Surrogate-model predictions (not calculations):

At the ML-r2SCAN+rVV10 level, Ba3SrCr4S10 (space group Pmm2) shows a predicted band gap of 0.76 eV. At the ML-r²SCAN level, a (101)-oriented LuCu2Mo surface (space group P4/nmm) shows a surface energy of 1.87 J/m². According to ML-r2SCAN+rVV10, a rhodium(111)/molybdenum digermanide (001) stack (remark: this method failed a lab check) has a work of separation of 4.50 J/m². At the ML-HSE06+SOC level, the In0.4375Ga0.5625As0.4375Sb0.5625–cadmium selenide heterointerface, pseudomorphic on ZnTe(001) (remark: this method failed a lab check) shows an electron barrier from the first layer into the second of -0.19 eV. At the ML-r²SCAN level, Sr3FeSi2O8 (space group Pmc21) (remark: without LO-TO splitting) shows a top optical phonon of 1001 cm⁻¹. According to ML-r2SCAN+U, Mn4Ta2O9 (space group P-3c1) has a mean electron mass of 1.43 electron masses. At the ML-r²SCAN level, Mn as a dilute alloying solute in Au (gold) shows a heat of solution from its element of -0.88 eV. At the ML-r²SCAN level, NaCaAsO4 (space group Cmcm) shows a shear modulus of 39.0 GPa.